The room-temperature ML-estimated Debye temperature θ_D of CuZnAs comes to 192 K.

The room-temperature ML-estimated Debye temperature θ_D of ZrSi3Pt comes to 305 K.

The room-temperature ML-estimated Debye temperature θ_D of Fe$_3$Si$_{0.2}$Ge$_{0.8}$ comes to 382 K.

The room-temperature ML-estimated Debye temperature θ_D of K2MoAs4Os4Ru3 comes to 180 K.